ML-HSE06 hybrid DFT gives K₃WO₇P (space group No. 12) an optical permittivity ε_opt of 2.51.
ML-r2SCAN on a learned potential's paths predicts that Ti interstitial migration in Zn₃Ti₅Zr (space group No. 193) (path: the easiest) has a migration energy ΔEm of 0.25 eV.
ML-r2SCAN+rVV10 gives amorphous N-Si-H (44 at.% Si and 9 at.% H, balance N, mass density 2.609 g cm⁻³) (remark: a learned potential made the glass) a Young's modulus of 190 GPa.
ML-r2SCAN meta-GGA predicts that HgSiB (space group No. 186) has an ion-clamped dielectric constant (r²SCAN) of 16.3.
an ML model of the study of adsorption in HSE06 (starting from r2SCAN's structures) gives a NaSbO₃(010) slab (space group No. 63) a CO adsorption energy (HSE06) of -0.34 eV.
ML-r2SCAN+rVV10 predicts that SnTl₂P₂S₆ (space group No. 147) (at 300 kelvin) has a phonon thermal conductivity of the isotopically pure crystal of 0.61 W/(m·K).
ML-RPBE predicts that the (10-11) surface of NiCu4Ge (space group P-3m1) has a RPBE Ead(CO) of -1.19 eV.
ML-r2SCAN meta-GGA predicts that Rh₆YSb₄ (space group No. 187) has a G-modulus of 48.9 GPa.
ML-r2SCAN+rVV10 predicts that Y3ScSb2P2 (space group Imm2) has an ωp of 1.89 eV.
ML-r2SCAN meta-GGA gives a crystalline Hf₃Al/HfSiO₄ stack, interfacial oxygen 4.5 nm⁻² (remark: a learned potential made the glass) an unrelaxed work of adhesion of 2.32 J/m2.
ML-r2SCAN meta-GGA gives Ni₆HgO₈ (space group No. 225) a B0 of 170 GPa.
ML-r2SCAN meta-GGA gives GaRuLa₂ (space group No. 150) a predicted bandgap of 0.00 eV.
ML-r2SCAN and PBEsol+U predicts that Mn₂Y₂O₃Se₂ (space group No. 139) has an ε(0) of 31.4.
ML-r2SCAN meta-GGA predicts that Al₂MgSiN₄ (space group No. 7) has an ε(0) of 8.2.
ML-r2SCAN+D3 predicts that amorphous Si₀.₁As₀.₀₆Se₀.₈₄ (remark: a learned potential made the glass) has a formation energy per atom of -0.07 eV per atom.
ML-r2SCAN meta-GGA gives a ReLi₃H₆(010) slab (space group No. 36) a surface energy γ of 0.39 J/m2.